Crystal; Method; Remark; Ec − EF at the interface [eV]
CuTe/diamond (110) interface; ML-r2SCAN with HSE06 band edges; this method failed a lab check; 3.84
ZrNi2Si2/3C-SiC (110) interface; ML-r2SCAN with HSE06 band edges; this method failed a lab check; 0.63
Hf2Ga/InP (110) interface; ML-r2SCAN with HSE06 band edges; this method failed a lab check; 0.27
ScPd/ZnO (0001) interface; ML-r2SCAN with HSE06 band edges; this method failed a lab check; -0.59
CuZn/diamond (111) interface; ML-r2SCAN with HSE06 band edges; this method failed a lab check; 4.37
TiOs/CdTe (001) interface; ML-r2SCAN with HSE06 band edges; this method failed a lab check; 0.50
CoIn3/AlGaN2 (0001) interface; ML-r2SCAN with HSE06 band edges; this method failed a lab check; 1.39
ZrSi/GaN (0001) interface; ML-r2SCAN with HSE06 band edges; this method failed a lab check; 0.73
PdAs2/SiGe (110) interface; ML-r2SCAN with HSE06 band edges; this method failed a lab check; 0.75
Nb3In on InAlP2(001); ML-r2SCAN with HSE06 band edges; this method failed a lab check; 1.00
Ta3Sn/GaN (000-1) interface; ML-r2SCAN with HSE06 band edges; this method failed a lab check; 0.94
V3Sb on 3C-SiC(110); ML-r2SCAN with HSE06 band edges; this method failed a lab check; 0.34
Sc5Si3 on Si(110), with segregated Zr; ML-r2SCAN with HSE06 band edges; this method failed a lab check; 0.23
RuGa/In2AsP (001) interface; ML-r2SCAN with HSE06 band edges; this method failed a lab check; 0.01
Ni2Si/SiGe (100) interface; ML-r2SCAN with HSE06 band edges; this method failed a lab check; 0.71
NiSb2/InAlAs2 (001) interface; ML-r2SCAN with HSE06 band edges; this method failed a lab check; 0.71
Pd3Sn/ZnSe (110) interface; ML-r2SCAN with HSE06 band edges; this method failed a lab check; 1.06
MoNi3/Si (111) interface; ML-r2SCAN with HSE06 band edges; this method failed a lab check; 0.55
VGe2/ZnO (000-1) interface; ML-r2SCAN with HSE06 band edges; this method failed a lab check; 0.12
FeNi3 on AlSb(001); ML-r2SCAN with HSE06 band edges; this method failed a lab check; 1.00
Au3Cu/GaSb (110) interface; ML-r2SCAN with HSE06 band edges; this method failed a lab check; 0.44
Ta/AlGaN2 (000-1) interface; ML-r2SCAN with HSE06 band edges; this method failed a lab check; 1.51
ZrCr2 on InAlP2(110); ML-r2SCAN with HSE06 band edges; this method failed a lab check; 0.86
TiOs on Si(111); ML-r2SCAN with HSE06 band edges; this method failed a lab check; 0.35